Estimates for ideal, clean interfaces

At the ML-r2SCAN+rVV10 level, Fm-3m La(110) on I-4 Ni3P(110) shows a work of separation (WoS) of 2.86 J m-2.
At the ML-r2SCAN+rVV10 level, V5Si3(110) [I4/mcm]/GdVO4(100) [I41/amd] (remark: this method failed a lab check: work of separation) shows a work of separation (WoS) of 2.16 J m-2.
At the ML-r2SCAN+rVV10 level, WSi2(001) [I4/mmm]/HfO2(110) [Fm-3m] (remark: this method failed a lab check: work of separation) shows a work of separation (WoS) of 1.77 J m-2.
According to ML-r2SCAN+rVV10, Pt2Si(101) [I4/mmm]/AuSn(10-10) [P63/mmc] has a work of separation (WoS) of 1.74 J m-2.
At the ML-r2SCAN+rVV10 level, TaN(100) [Fm-3m]/Cs2PtC2(11-20) [P-3m1] (remark: this method failed a lab check: work of separation) shows a work of separation (WoS) of 1.06 J m-2.
At the ML-r2SCAN+rVV10 level, CuCl(111)A [F-43m]/Nd2O3(0001) [P-3m1] shows a work of separation (WoS) of 0.61 J m-2.
At the ML-r2SCAN+rVV10 level, Sr2PdO3(001) [Immm]/ZrO2(110) [Fm-3m] shows a work of separation (WoS) of 1.79 J m-2.
According to ML-r2SCAN+rVV10, Ca(001) on a B-terminated aluminium diboride-type NbB2(0001) substrate (remark: this method has passed no lab check, and failed one on pairs that react) has an interfacial cleavage energy of 3.08 J m-2.
According to ML-r2SCAN+rVV10, InBi(001) [P4/nmm]/Ti3Al(0001) [P63/mmc] has a work of separation (WoS) of 1.92 J m-2.
According to ML-r2SCAN+rVV10, Zn(0001) on a rock salt-type TaC(001) substrate (remark: this method has passed no lab check, and failed one on pairs that react) has an interfacial cleavage energy of 1.44 J m-2.
At the ML-r2SCAN+rVV10 level, I-4 ZnIn2Te4(100) on F-43m DyNiSb(100) shows a work of separation (WoS) of 1.3 J m-2.
According to ML-r2SCAN+rVV10, I41/a SrMoO4(101) on P63mc GaN(10-10) has a work of separation (WoS) of 1.04 J m-2.
According to ML-r2SCAN+rVV10, ScB2(10-11) [P6/mmm]/MoTe2(0001) [P63/mmc] (remark: this method failed a lab check: work of separation) has a work of separation (WoS) of 0.68 J m-2.
According to ML-r2SCAN+rVV10, KBr(100) [Fm-3m]/Bi12SiO20(100) [I23] has a work of separation (WoS) of 0.4 J m-2.
According to ML-r2SCAN+rVV10, Pd(111) on a shcherbinaite-type V2O5(001) substrate (remark: this method failed a lab check: a work of adhesion's change between two substrates) has an interfacial cleavage energy of 0.8 J m-2.
At the ML-r2SCAN+rVV10 level, CuGaSe2(110) [I-42d]/GeSe(001) [Pnma] shows a work of separation (WoS) of 0.45 J m-2.